Machine-learning estimates, not calculations

Formula	Method	Ideal work of separation [J m⁻²]
Fd-3m LaPt2(111)/P6/mmm YCu5(10-10)	ML-r2SCAN+rVV10	2.7
I-42d CaGeN2(110)/F-43m ZnS(110)	ML-r2SCAN+rVV10	1